crystalline Ir<sub>3</sub>Cu deposited on amorphous HfO<sub>2</sub>
functional: ML-r²SCAN
remark: a learned potential made the glass; this method failed a lab check
effective work function: 4.93 eV

VZr deposited on amorphous Al<sub>2</sub>O<sub>3</sub>
functional: ML-r²SCAN
remark: a learned potential made the glass; this method failed a lab check
effective work function: 3.63 eV

largely disordered Au<sub>3</sub>Ca deposited on amorphous HfO<sub>2</sub>, interfacial oxygen 2 nm⁻²
functional: ML-r²SCAN
remark: a learned potential made the glass; this method failed a lab check
effective work function: 4.58 eV

crystalline AlTc deposited on amorphous SiO<sub>2</sub>
functional: ML-r²SCAN
remark: a learned potential made the glass; this method failed a lab check
effective work function: 4.26 eV

largely disordered TcFe deposited on amorphous HfSiO<sub>4</sub>, interfacial oxygen 2 nm⁻²
functional: ML-r²SCAN
remark: a learned potential made the glass; this method failed a lab check
effective work function: 4.70 eV

ZrSi deposited on amorphous HfO<sub>2</sub>
functional: ML-r²SCAN
remark: a learned potential made the glass; this method failed a lab check
effective work function: 3.61 eV

largely disordered LuTi deposited on amorphous Al<sub>2</sub>O<sub>3</sub>
functional: ML-r²SCAN
remark: a learned potential made the glass; this method failed a lab check
effective work function: 3.29 eV

RuPb deposited on amorphous HfSiO<sub>4</sub>
functional: ML-r²SCAN
remark: a learned potential made the glass; this method failed a lab check
effective work function: 4.30 eV

Cu<sub>3</sub>Sc deposited on amorphous SiO<sub>2</sub>
functional: ML-r²SCAN
remark: a learned potential made the glass; this method failed a lab check
effective work function: 3.64 eV

crystalline Mo<sub>3</sub>HfSc<sub>4</sub> deposited on amorphous ZrO<sub>2</sub>, interfacial oxygen 4.5 nm⁻²
functional: ML-r²SCAN
remark: a learned potential made the glass; this method failed a lab check
effective work function: 3.49 eV

Fe<sub>3</sub>La deposited on amorphous ZrO<sub>2</sub>
functional: ML-r²SCAN
remark: a learned potential made the glass; this method failed a lab check
effective work function: 3.60 eV

crystalline MoTaN<sub>2</sub> deposited on amorphous Al<sub>2</sub>O<sub>3</sub>, interfacial oxygen 4.5 nm⁻²
functional: ML-r²SCAN
remark: a learned potential made the glass; this method failed a lab check
effective work function: 4.90 eV

crystalline Ta<sub>3</sub>Mo deposited on amorphous SiO<sub>2</sub>
functional: ML-r²SCAN
remark: a learned potential made the glass; this method failed a lab check
effective work function: 4.10 eV

Zn<sub>3</sub>Ti deposited on amorphous ZrO<sub>2</sub>
functional: ML-r²SCAN
remark: a learned potential made the glass; this method failed a lab check
effective work function: 3.85 eV

Tl3Nb on amorphous Al2O3 with 2 O/nm² between them
functional: ML-r²SCAN
remark: a learned potential made the glass; this method failed a lab check
effective work function: 4.28 eV

crystalline ReNbN<sub>2</sub> deposited on amorphous Al<sub>2</sub>O<sub>3</sub>, interfacial oxygen 2 nm⁻²
functional: ML-r²SCAN
remark: a learned potential made the glass; this method failed a lab check
effective work function: 4.44 eV

Nb<sub>3</sub>Ni deposited on amorphous HfO<sub>2</sub>
functional: ML-r²SCAN
remark: a learned potential made the glass; this method failed a lab check
effective work function: 3.79 eV

crystalline MoTaN<sub>2</sub> deposited on amorphous SiO<sub>2</sub>
functional: ML-r²SCAN
remark: a learned potential made the glass; this method failed a lab check
effective work function: 4.71 eV

Al<sub>3</sub>Au deposited on amorphous ZrO<sub>2</sub>
functional: ML-r²SCAN
remark: a learned potential made the glass; this method failed a lab check
effective work function: 3.62 eV

Mn3Rh on amorphous ZrO2
functional: ML-r²SCAN
remark: a learned potential made the glass; this method failed a lab check
effective work function: 4.33 eV

largely disordered OsPb deposited on amorphous HfO<sub>2</sub>, interfacial oxygen 2 nm⁻²
functional: ML-r²SCAN
remark: a learned potential made the glass; this method failed a lab check
effective work function: 4.53 eV

Cu<sub>3</sub>Ta deposited on amorphous HfSiO<sub>4</sub>
functional: ML-r²SCAN
remark: a learned potential made the glass; this method failed a lab check
effective work function: 4.16 eV

Mg<sub>3</sub>Nb deposited on amorphous SiO<sub>2</sub>
functional: ML-r²SCAN
remark: a learned potential made the glass; this method failed a lab check
effective work function: 3.36 eV

crystalline Ta<sub>3</sub>V deposited on amorphous HfSiO<sub>4</sub>, interfacial oxygen 2 nm⁻²
functional: ML-r²SCAN
remark: a learned potential made the glass; this method failed a lab check
effective work function: 4.18 eV

Zr<sub>3</sub>Mo deposited on amorphous SiO<sub>2</sub>
functional: ML-r²SCAN
remark: a learned potential made the glass; this method failed a lab check
effective work function: 3.61 eV

BeGa deposited on amorphous ZrO<sub>2</sub>, interfacial oxygen 2 nm⁻²
functional: ML-r²SCAN
remark: a learned potential made the glass; this method failed a lab check
effective work function: 3.74 eV

CdTi deposited on amorphous HfO<sub>2</sub>
functional: ML-r²SCAN
remark: a learned potential made the glass; this method failed a lab check
effective work function: 3.56 eV

largely disordered Pb<sub>3</sub>Zr deposited on amorphous HfO<sub>2</sub>
functional: ML-r²SCAN
remark: a learned potential made the glass; this method failed a lab check
effective work function: 3.75 eV

crystalline Zr3Hf on amorphous ZrO2
functional: ML-r²SCAN
remark: a learned potential made the glass; this method failed a lab check
effective work function: 3.57 eV

Mn3Zn on amorphous ZrO2
functional: ML-r²SCAN
remark: a learned potential made the glass; this method failed a lab check
effective work function: 4.08 eV

NbSc deposited on amorphous HfO<sub>2</sub>
functional: ML-r²SCAN
remark: a learned potential made the glass; this method failed a lab check
effective work function: 3.39 eV

crystalline WYC2 on amorphous Al2O3 with 7 O/nm² between them
functional: ML-r²SCAN
remark: a learned potential made the glass; this method failed a lab check
effective work function: 3.96 eV